# Output of a DFT surrogate for real and hypothetical materials (not first-principles results)

ML-HSE06+D3 gives SeCl2 (selenium dichloride) (P-3m1) an electronic part of the relative permittivity (ε_el) of 5.56.
ML-HSE06 predicts that calcium neodymium selenide (CaNd2Se4) (I-42d) has an electronic part of the relative permittivity (ε_el) of 7.58.
ML-r2SCAN gives lutetium yttrium oxide (Lu6Y4O15) (C2/m) an electronic contribution to the dielectric constant from r2SCAN of 3.82.
ML-r2SCAN predicts that Mg2GeSiN4 (P2_1) has an electronic contribution to the dielectric constant from r2SCAN of 4.34.
ML-r2SCAN predicts that Sr4BeSi3B2O14 (P1) has an electronic part of the relative permittivity (ε_el) of 2.85.
ML-r2SCAN gives TiVO4F·H2O (P1) an electronic part of the relative permittivity (ε_el) of 4.18.
ML-r2SCAN+U and HSE06 gives copper zinc fluoride (Cu2ZnF6) (C2/m) an electronic part of the relative permittivity (ε_el) of 2.40.
ML-r2SCAN gives Sr5In4Te4S7 (Imm2) an electronic contribution to the dielectric constant from r2SCAN of 5.95.
ML-r2SCAN predicts that ScZnPO (Imma) has an electronic contribution to the dielectric constant from r2SCAN of 9.2.
ML-HSE06 predicts that CdAl2TeSe3 (P1) has an electronic part of the relative permittivity (ε_el) of 5.89.
ML-PBEsol+U gives scandium aluminum selenide (Sc3AlSe6) (P-1) an electronic part of the relative permittivity (ε_el) of 8.6.
ML-HSE06+D3 predicts that CuSi2AsP4 (I-42m) has an electronic part of the relative permittivity (ε_el) of 12.0.
ML-HSE06 gives Fe2AsPO8 (Imma) an electronic part of the relative permittivity (ε_el) of 3.81.
ML-r2SCAN gives magnesium tantalum niobium nitride (Mg4TaNbN6) (C2) an electronic contribution to the dielectric constant from r2SCAN of 7.85.
ML-r2SCAN gives Zn2AsP3N8 (Pmma) an electronic part of the relative permittivity (ε_el) of 4.85.
ML-r2SCAN predicts that ZnI2O6 (P2_13) has an electronic part of the relative permittivity (ε_el) of 3.78.